Estimates only: a machine-learned model predicted what each named method would give, and no value below is a calculation or measurement. Some random noise has been added.

Within the ML-estimated HSE06 approximation, the neutral complex binding energy for the nearest-neighbour pair of an interstitial H atom and substitutional La on the Cu site in cuprite Cu2O takes the value 1.6 eV.
Using ML-estimated HSE06, we find that the pair dissociation energy (energy needed to split the neutral pair into isolated neutral defects) for a single Co interstitial as a nearest neighbour of the Ti_i defect in tetragonal SrTiO3 is 0.4 eV.
The neutral-pair binding energy (positive when the pair is more stable than its separate neutral parts) obtained with ML-estimated HSE06 for As on the O sublattice and a vacancy left by a missing O atom side by side in bixbyite Y2O3 is 5.0 eV.
According to ML-estimated HSE06, the defect-defect binding energy for substitutional Cl on the O site with interstitial Ru as its nearest neighbour in zircon, ZrSiO4 (remark: all defects neutral) equals 0.1 eV.
Our ML-estimated HSE06 estimate of the pair dissociation energy (energy needed to split the neutral pair into isolated neutral defects) for La occupying one Ca site next to a single S atom replacing F in CaF2 is 5.3 eV.
For Ca substituting for Te directly beside Sb substituting for Mo in monolayer MoTe2, ML-estimated HSE06 gives the pair binding energy (neutral charge states, negative if unbound) as 1.66 eV.
The table lists the ML-estimated HSE06 pair binding energy (neutral charge states, negative if unbound) for a complex of a single Mo interstitial and one Mo atom in place of a host Zr atom at nearest-neighbour separation in ZrSiO4 as about 6.0 eV.
With ML-estimated HSE06, the pair binding energy for the Fe adatom trapped at an empty Mo lattice site in monolayer MoSe2 (remark: all defects neutral) is 4.4 eV.
Note that the ML-estimated HSE06 defect binding energy (pair and separate parts all uncharged, positive means bound) for a defect pair in tetragonal SrTiO3 with Al at a site normally held by Ti next to the S_O substitutional defect is about 0.6 eV.
What does ML-estimated HSE06 give for the binding energy (cost of moving the two defects far apart, all species neutral) of a single O interstitial paired with the Cu_i defect at nearest-neighbour distance in zinc-blende ZnS? about 2.1 eV.
The neutral complex binding energy for a vacant Si site immediately neighbouring Nb on the Hf sublattice in hafnon, HfSiO4, according to ML-estimated HSE06, is 4.4 eV.
According to ML-estimated HSE06, the complex binding energy (sum of the two neutral formation energies minus that of the neutral pair) for a defect pair in SiC (P63mc) with Sb at a site normally held by C next to an extra Sc atom between lattice sites equals about 0.4 eV.
What does ML-estimated HSE06 give for the binding energy (energy released when two neutral defects form a neutral pair) of a complex of one W atom in an interstitial position and Pt on a host lattice site at nearest-neighbour separation in C (Fd-3m)? about 3.94 eV.
Modelling a pair of adjacent defects in MoS2 (P63/mmc) comprising the N_i defect and La occupying one Mo site with ML-estimated HSE06, one finds that the neutral-state binding energy is about 2.41 eV.
Density functional theory with ML-estimated HSE06 puts the pair stabilization energy (energy saved by combining two neutral defects into a neutral complex) for the nearest-neighbour pair of Pd at an interstitial site and Sc at an interstitial site in hafnon, HfSiO4 at 1.34 eV.
